Compound, Space group, Case, Method, Remark, Result
GaCr3B2, P-3m1, "Cr diffusion via vacancies, path: the easiest", ML-r2SCAN on a learned potential's paths, -, migration barrier 2.75 eV
cubic lanthanum antimonide (100)/trigonal tin disulfide (0001) interface, -, -, ML-r2SCAN+rVV10 with HSE06 band edges, this method failed a lab check, electron barrier 0.24 eV
V2MgY2, P4/mbm, "interstitial vanadium diffusion, path: the easiest", ML-r2SCAN on a learned potential's paths, -, migration barrier 0.50 eV
LaC, C2/m, -, ML-r²SCAN, -, estimated band gap 0.00 eV